Neural-network predictions for known or invented materials

ML-r2SCAN+rVV10 gives the Ni(111)–WSi2(110) (molybdenum disilicide structure) interface (remark: this method failed a lab check) a W_sep of 4.63 J m-2.

ML-r²SCAN gives TaRu on SiGe(110) an interface energy of 0.14 J m-2.

ML-r²SCAN gives a dilute Si solute in Ag in Fm-3m an E_sol relative to the pure solute element of 0.88 eV.

ML-r²SCAN predicts that rhombohedral SrGe3Se4 in R3m, no. 160 has an electronic part of the relative permittivity at the r²SCAN level of 14.1.

ML-r²SCAN predicts that Ag11In3 in Immm has a plasma energy ħω_p of 6.92 eV.

ML-HSE06 + spin-orbit coupling predicts that the In0.5625Al0.3125Ga0.125As/In0.375Ga0.625As0.5625P0.4375 interface (substrate: GaAs(001)) (remark: this method failed a lab check) has a conduction band offset of In0.375Ga0.625As0.5625P0.4375 with respect to In0.5625Al0.3125Ga0.125As of 0.03 eV.

ML-r2SCAN+rVV10 with HSE06 band edges predicts that a film of monoclinic As2Se3(010) on layered perovskite Ca3Ti2O7(100) has a valence band offset of As2Se3 with respect to Ca3Ti2O7 of 0.44 eV.

ML-r2SCAN+U+rVV10 predicts that triclinic MnNb2F12 in P-1, no. 2 has an effective mass of a hole (m*_h) of 36 m_0.

ML-r2SCAN+rVV10 with HSE06 band edges gives monolayer MoSi2N4 contacted by NbN(100) (remark: this method failed a lab check) a φ_Bn of -0.15 eV.

ML-r²SCAN gives trigonal LaScTeO6 in P312, no. 149 (remark: without LO-TO splitting) a highest optical phonon frequency at Γ of 697 cm-1.

ML-HSE06 + spin-orbit coupling predicts that the GeSn (Sn content 6.25%)/GaAsSb (Sb content 50%) interface (substrate: Si0.5Ge0.5(001)) (remark: this method failed a lab check) has a valence band offset of Ge0.9375Sn0.0625 with respect to GaAs0.5Sb0.5 of 0.12 eV.

ML-r²SCAN predicts that rhombohedral Cu6AgZn12 in R-3, no. 148 has an estimated band gap of 0.00 eV.

ML-HSE06 predicts that Se on Li's site in Li3PuSe3 in R-3 (remark: further charges may be stable) has a (0/+) thermodynamic transition level above the valence band edge of 0.77 eV.

ML-HSE06 predicts that trigonal BaSr2O3 in P-3m1, no. 164 has an estimated band gap of 4.10 eV.

ML-HSE06 + spin-orbit coupling predicts that the GaAsP (P content 87.5%)/InAs interface (substrate: GaAs(110)) (remark: this method failed a lab check) has a valence band offset of GaAs0.125P0.875 with respect to InAs of -0.71 eV.

ML-r2SCAN, quasi-harmonic to first order gives monoclinic Hf3Ta3Ga4B4 in C2, no. 5 a r²SCAN orientation-averaged coefficient of linear thermal expansion at 300 K of 7.2 ×10⁻⁶ K⁻¹.

ML-r2SCAN+rVV10 predicts that amorphous Zn42Si25Ta22Zr11 oxide (remark: a learned potential made the glass) has a density of 5.44 g/cm^3.

ML-r²SCAN gives Er2Pt on Ga2AsSb(110) an interface energy of -0.73 J m-2.

ML-r²SCAN gives the Cd–Zn antisite pair in monoclinic Na4Zn5Cd12Se15S4 in C2/c, no. 15 (charge: 0) a total energy change on exchanging the positions of two nearby atoms of -0.07 eV.

ML-r2SCAN+rVV10 predicts that R-3m Sr3P2O8(0001) on C2/m MgV2O6(001) (remark: this method failed a lab check) has a W_sep of 0.72 J m-2.

ML-HSE06 gives monoclinic La12ZrO20 in C2/c, no. 15 a high-frequency dielectric constant of 3.87.

an ML model of an optimally tuned hybrid with spin-orbit coupling predicts that rhombohedral Cr2Ru2O11 in R32, no. 155 has an estimated band gap of 1.76 eV.

ML-r2SCAN+rVV10 gives the Cr(110)–KTaO3(110) (cubic perovskite structure) interface (remark: this method failed a lab check) a W_sep of 1.86 J m-2.

ML-r2SCAN+U and HSE06 predicts that FeCrSbO6 in P42nm has a total (electronic + ionic) dielectric constant of 21.0.